These calculated values have been blurred a little, so none is exact

approximate HSE predicts that F on O's site next to P on Si's site in alpha-quartz SiO2 (P3221) has a (0/-2) defect level above the top of the valence band of 7.12 eV. approximate HSE predicts that Al_Zr–Hf_Zr in m-ZrO2 has a (0/-1) defect level above the top of the valence band of 1.12 eV. approximate HSE predicts that Ga on Hf's site in HfZrO4 (Pc) (an ordered alloy) (remark: the host may rearrange around Ga_Hf(+1)) has a (+1/0) defect level above the top of the valence band of 0.74 eV. approximate HSE predicts that P_C–S_C in 4H-SiC has a (+2/+1) defect level above the top of the valence band of 1.9 eV.